Calculated results with some random noise added

approximate hybrid DFT (HSE06) gives a nearest-neighbor C_{O}–Mg_{Hf} pair in baddeleyite-type hafnium(IV) oxide a pair binding energy for (C_{O}–Mg_{Hf})′′′′ from C_{O}′′ + Mg_{Hf}′′ (positive means attraction) of -1.37 eV.